Estimates, from a fitted model

ML-estimated bulk modulus [GPa]
WS₁.₅Se₀.₅: 58
Pm3̄m BaAu₆: 96
LiY₂CoO₅: 139
Sr₂VCu₂Se₂O₂: 74
W0.25S0.75: 27.6
Sr3YRe3H30: 29.2
R-3c LaNiS3: 85
MnGa₂Sb₂: 51
Na₄NdAg₂As₃: 39.8
Sn₂BS: 60
Sc7Sb3: 74
CaZn(SnO₃)₂: 148
HoSb₁₂Ru₄: 102
CrSb₀.₅P₀.₅: 106
CsBaHgCl₅: 18.9
CsBr3: 7.3